MgPtTe (#216)
functional: ML-r²SCAN
daylight through a 10 nm film: 42.0 %

AlSbO3(SeO3) (#143)
functional: ML-r2SCAN + spin-orbit coupling
r2SCAN gap with the coupling: 3.30 eV

VMnNi4 (P2/c)
functional: ML-r²SCAN
states at the Fermi level: 0.73 per eV per atom

Ca3Mg45N32 (#146)
functional: ML-HSE
refractive index: 2.23

TiAu4In (#47)
functional: ML-r²SCAN
bulk over shear modulus: 4.27

Ca4Tl2Ni7GeO21 (#1)
functional: ML-r2SCAN+U
predicted least direct gap slope with log volume: -0.01 eV

Co6CuRu2 (#13)
functional: ML-r²SCAN
lead of parallel spins over the best other order: 25 meV per magnetic atom

In6Ga4Te5Se5 (#156)
functional: ML-r2SCAN+rVV10
electron mass (along c): 0.36 m_e

GaTa5Nb6 (#71)
functional: ML-r²SCAN
volume: 17.8 Å³ per atom

MgMn2ZnCr8Se16 (#216)
functional: ML-r²SCAN
r2SCAN gap without the coupling: 0.44 eV

Na3La2AcSe6 (#12)
functional: ML-r²SCAN
r2SCAN gap without the coupling: 2.59 eV

Ca2Au2As (#71)
functional: ML-r2SCAN+rVV10
resistivity times mean free path: 20.2 ×10⁻¹⁶ Ω m²